H13C17S4N7 (Pmn2_1); ML-r2SCAN+rVV10 shifted to the HSE06 gap; long-wavelength birefringence 0.39
LiTa2B2 (P4/mbm); ML-r2SCAN (remark: probably metallic, and in good metals electrons carry most of the heat); theoretical minimum κL 1.48 W m-1 K-1
Ag6Tc12B3Te15S4 (C2/m); ML-r2SCAN; dip position in the reflection spectrum 524 nm
amorphous Ti50K14Se36 (at.%); ML-r2SCAN+rVV10 (remark: a learned potential made the glass); mean bond length ⟨d⟩ 2.844 angstrom
Ga2AlNa2Te3O2 (P1), T/K = 300; ML-r2SCAN; median group velocity of heat-carrying phonons 1.77 km s⁻¹
GaInSr2O5 (P2_1/c), T/K = 300; ML-r2SCAN; c-axis lattice thermal conductivity 2.83 W m-1 K-1
Ga3Ca12Ge (Pmmm); ML-r2SCAN; solar absorptance of an opaque sample 42.6 %
Sc8Si4B8Ru15Rh5 (P4/mbm); ML-r2SCAN; Debye temperature TD 537 K
Pt6Mg3Rb2O16 (P6_3/mmc); ML-r2SCAN; atomization energy per atom 4.49 eV per atom
RuSnCr2TbO12 (Immm); ML-r2SCAN (remark: 4f levels left out); r2SCAN gap without SOC 1.17 eV
GaNi6N2 (P-62m); ML-r2SCAN; avg. Im ε_inter for λ from 800 to 2500 nm 35.5
InGa3O6 (R3); ML-r2SCAN shifted to the HSE06 gap; absorption threshold for vertical transitions at α = 10 μm⁻¹ 4.94 eV
RhGa4Se8 (R-3m); ML-r2SCAN; universal anisotropy 0.85
Li4H4AgF4P2MnO (Cmce); ML-r2SCAN and r2SCAN+rVV10; ionic dielectric constant 4.45
AlSiAs (R3m); ML-r2SCAN; atomization energy per atom 4.03 eV per atom
SrRuOF4 (Pbcm); ML-r2SCAN; maximum sphere-projected spin moment 0.94 Bohr magnetons